{"formula": "monoclinic TaAs2(20-1)/monoclinic ZrS3(001) stack", "xc": "ML-r2SCAN+rVV10 with HSE06 band edges", "remark": "this method failed a lab check", "electron barrier [eV]": 0.37}
{"formula": "amorphous Si75W22Bi3 oxynitride with 46% N", "xc": "ML-r2SCAN with HSE06's shift", "remark": "a learned potential made the glass; this method failed a lab check", "predicted Tauc gap [eV]": 3.55}
{"formula": "orthorhombic Bi3FN4Si", "sg": "Pccn", "xc": "ML-r²SCAN", "remark": "without LO-TO splitting", "highest zone-center phonon frequency [cm⁻¹]": 958}
{"formula": "rhombohedral BHf3N3Zr", "sg": "R3m", "case": "neutral vacancy on the N sublattice (VN), under nitrogen-rich conditions", "xc": "ML-r²SCAN", "formation energy [eV]": 3.60}
{"formula": "RbMgCl3", "sg": "Pm-3m", "xc": "ML-r2SCAN+rVV10", "bulk modulus [GPa]": 38.9}
{"formula": "triclinic Ba2CaO6Zr", "sg": "P-1", "xc": "ML-HSE", "electronic permittivity": 3.82}
{"formula": "a-Ge:H (32 at.% H, ρ = 1.953 g/cm³)", "xc": "ML-r2SCAN+rVV10", "remark": "a learned potential made the glass", "formation energy [eV/atom]": 0.24}
{"formula": "orthorhombic Ca3IrN3", "sg": "Cmcm", "case": "neutral vacancy on the N sublattice (VN), under nitrogen-rich conditions", "xc": "ML-r²SCAN", "formation energy [eV]": 1.51}
{"formula": "amorphous Ge11As8Te81", "xc": "ML-r2SCAN+D3", "remark": "a learned potential made the glass", "predicted gap without tail states [eV]": 0.93}
{"formula": "CaPb2Cl6", "sg": "P6422", "xc": "ML-HSE", "predicted band gap [eV]": 4.79}
{"formula": "triclinic C18H15F3PSb", "sg": "P-1", "xc": "ML-r2SCAN+rVV10", "hole mass [m_e]": 9.0}
{"formula": "amorphous Ta43Al37Sc20 oxide", "xc": "ML-r2SCAN+rVV10", "remark": "a learned potential made the glass", "density [g/cm³]": 5.87}
{"formula": "amorphous PYS4–InGaAs2 interface", "xc": "ML-r2SCAN with hybrid band edges", "remark": "a learned potential made the glass; this method failed a lab check", "electron barrier [eV]": 2.31}
{"formula": "PbHfxGe1−xO3 (x = 0.5)/PbSnxTi1−xO3 (x = 0.25) heterostructure, pseudomorphic on NaNbO3(001)", "xc": "an ML model of a dielectric-dependent hybrid with spin–orbit coupling", "remark": "this method failed a lab check", "hole barrier from the first layer into the second [eV]": -0.25}
{"formula": "cubic CdTe(111)B deposited on monoclinic In2Ge2O7(010)", "xc": "ML-r2SCAN+rVV10 with HSE06 band edges", "valence offset (film less substrate) [eV]": 2.57}
{"formula": "orthorhombic H6NiS4", "sg": "Cmc21", "xc": "ML-r2SCAN+U", "formation energy [eV per atom]": -0.23}
{"formula": "WCr11Si24", "sg": "F222", "xc": "ML-r²SCAN", "hole mass [m_e]": 1.56}
{"formula": "La3In–AlGaAs2(110) interface", "xc": "ML-r2SCAN with HSE06 band edges", "remark": "this method failed a lab check", "electron barrier [eV]": 0.73}
{"formula": "monoclinic CdHf15O35SiTi", "sg": "P21/c", "case": "(110)-oriented surface, from the bulk band edges", "xc": "ML-r²SCAN", "ionization potential [eV]": 6.69}
{"formula": "fcc Ag(100)/palmierite-type Ba3V2O8(01-15) stack, lattice match 3", "xc": "ML-r2SCAN+rVV10 with HSE06 band edges", "remark": "this method failed a lab check", "electron barrier [eV]": 1.24}
{"formula": "Cu2UO2(VO4)2", "sg": "C2/m", "xc": "ML-r²SCAN", "remark": "without LO-TO splitting", "highest zone-center phonon frequency [cm⁻¹]": 984}
{"formula": "cubic InP", "sg": "F-43m", "case": "H in an interstitial position (H_i)", "xc": "an ML model of the study of a defect (r2SCAN, against HSE06's band edges)", "remark": "further charges may be stable", "defect's formation energy in mid-gap, under the growth that favours it [eV]": 1.55}
{"formula": "triclinic Mg2O20SiSnV6", "sg": "P-1", "xc": "ML-r²SCAN", "bulk modulus [GPa]": 70}
{"formula": "monoclinic OSeSr2", "sg": "P21/c", "xc": "ML-r²SCAN", "electronic permittivity by r2SCAN": 4.18}
{"formula": "rhombohedral Ca3SnTe4", "sg": "R-3m", "case": "P-on-Te substitution (PTe)", "xc": "ML-HSE", "remark": "further charges may be stable", "transition level above valence band (0/-1) [eV]": 0.03}
{"formula": "orthorhombic Hf3AlN(001)/monoclinic SrSiO3(11-1) stack", "xc": "ML-r2SCAN+rVV10 with HSE06 band edges", "remark": "this method failed a lab check", "electron barrier [eV]": 1.15}
{"formula": "In0.3125Ga0.6875As0.3125Sb0.6875/Al0.125Ga0.875Sb on GaSb(001)", "xc": "ML-HSE06 with spin–orbit coupling", "remark": "this method failed a lab check", "electron barrier from the first layer into the second [eV]": 0.48}
{"formula": "In0.25Al0.75As0.4375P0.5625/InxGa1−xP (x = 0.4375) heterostructure, pseudomorphic on GaAs(001)", "xc": "ML-HSE06 with spin–orbit coupling", "remark": "this method failed a lab check", "hole barrier from the first layer into the second [eV]": -0.16}
{"formula": "orthorhombic PtTa4Zn2", "sg": "Cmmm", "case": "(001)-oriented surface", "xc": "ML-r²SCAN", "surface energy [J/m²]": 2.48}
{"formula": "orthorhombic CuGdSSe2Sr", "sg": "Cmcm", "xc": "ML-HSE", "predicted band gap [eV]": 1.94}
{"formula": "tetragonal AgGaGeS4", "sg": "I-4", "case": "Zn-on-Ga substitution (ZnGa), Δμ at the growth limit of lowest defect ΔH_f", "xc": "ML-r2SCAN with HSE06 band edges", "remark": "further charges may be stable", "formation energy with Fermi level in mid gap [eV]": 0.17}
{"formula": "hexagonal Pd2Ti3Y3", "sg": "P-62m", "xc": "ML-r2SCAN+rVV10", "bulk modulus [GPa]": 83}